These calculated values have been blurred a little, so none is exact

formula; symmetry; case; functional; (0/-) acceptor level above the valence band [eV]
alpha-quartz SiO2; P3221; Ga on Si's site next to S on O's site; approximate HSE06 hybrid DFT; 3.16